Rough figures, taken from calculations and perturbed at random

At the approximate DFT-HSE06 level, the S<sub>O</sub>–Ta<sub>Hf</sub> center in baddeleyite-type hafnium(IV) oxide (remark: some electrons of S_O–Ta_Hf(-2) may be the host's own; a level of S_O–Ta_Hf may be missing) shows a binding energy (> 0 is attractive) for Fermi level at the conduction band minimum of 0.64 eV.
At the approximate DFT-HSE06 level, the Ga<sub>Si</sub>–Ga<sub>Si</sub> center in 4H-carborundum shows a binding energy (> 0 is attractive) for (Ga<sub>Si</sub>–Ga<sub>Si</sub>)′′ from Ga<sub>Si</sub>′ + Ga<sub>Si</sub>′ of -0.6 eV.